## hexagonal CaZn2 (P6/mmm)
ML-DFT-r2SCAN results
hydrostatic bulk modulus: 43 GPa

## M-fergusonite samarium orthoniobate
ML-DFT-r2SCAN results
birefringence: 0.110

## tetragonal AsTl16Ga8Al7Te32 (P-4)
ML-HSEsol results
net magnetic moment: 0.000 μB/atom

## Rh6Pt2B8IBr2 (P4mm)
ML-DFT-PBEsol results
density: 7.90 g/cm³